# Surrogate-model predictions for possibly hypothetical materials

ML-r2SCAN+rVV10 predicts that CuGa2AsSe2 (space group I-4m2) (at 300 K) has a κ_lat without phonon-isotope scattering of 10.2 W/(m K). ML-r²SCAN predicts that RbLiV15Se19 (space group P1) (at 300 K) has a κ_lat without phonon-isotope scattering of 2.11 W/(m K).